Neural-network predictions for possibly hypothetical materials:

* Rb<sub>2</sub>SbAsP<sub>4</sub>O<sub>14</sub> (space group C2/c), 300 K: ML-r²SCAN k<sub>L</sub> (no isotope scattering) 0.81 W/m-K
* LuBO<sub>3</sub> (space group R-3c): ML-r²SCAN isotropic average of the lattice thermal conductivity tensor at 300 K without isotopic disorder (phonon Boltzmann equation, r2SCAN meta-GGA) 9.2 W/m-K
* Ga<sub>4</sub>SnAs<sub>2</sub>Se (space group I-4), temperature: 300: ML-r2SCAN+rVV10 isotropic average of the lattice thermal conductivity tensor at 300 K without isotopic disorder (phonon Boltzmann equation, r2SCAN meta-GGA) 12.2 W/m-K
* NaCa<sub>3</sub>PrCdTe<sub>2</sub>Se<sub>4</sub> (space group Cc), 300 K: ML-r2SCAN+rVV10 k<sub>L</sub> (no isotope scattering) 1.48 W/m-K
* Bi2ScS4I (space group C2/m): ML-r2SCAN+rVV10 isotropic average of the lattice thermal conductivity tensor at 300 K without isotopic disorder (phonon Boltzmann equation, r2SCAN meta-GGA) 1.48 W/m-K
* Ba<sub>6</sub>TeS<sub>5</sub> (space group C2/m), 300 K: ML-r2SCAN+rVV10 k<sub>L</sub> (no isotope scattering) 3.5 W/m-K
* CaGa<sub>2</sub>SiP<sub>4</sub> (space group I-42m), temperature: 300: ML-r2SCAN+rVV10 isotropic average of the lattice thermal conductivity tensor at 300 K without isotopic disorder (phonon Boltzmann equation, r2SCAN meta-GGA) 5.1 W/m-K
* BaHg<sub>2</sub>Ge<sub>2</sub>O<sub>5</sub>F<sub>4</sub> (space group P1), 300 K: ML-r²SCAN k<sub>L</sub> (no isotope scattering) 1.16 W/m-K
* NaMgBr<sub>2</sub>Cl (space group Pnma), 300 K: ML-r²SCAN k<sub>L</sub> (no isotope scattering) 1.08 W/m-K
* cesium bismuth tantalum iodide (Cs<sub>4</sub>BiTaI<sub>12</sub>) (space group I4<sub>1</sub>/amd), 300 K: ML-r2SCAN+rVV10 k<sub>L</sub> (no isotope scattering) 0.240 W/m-K
* CrGeSbO<sub>6</sub> (space group Cc), 300 K: ML-r2SCAN+U k<sub>L</sub> (no isotope scattering) 27.8 W/m-K
* Mg<sub>4</sub>Al<sub>2</sub>Ga<sub>2</sub>Se<sub>5</sub>S<sub>5</sub> (space group Pcca): ML-r2SCAN+rVV10 isotropic average of the lattice thermal conductivity tensor at 300 K without isotopic disorder (phonon Boltzmann equation, r2SCAN meta-GGA) 4.2 W/m-K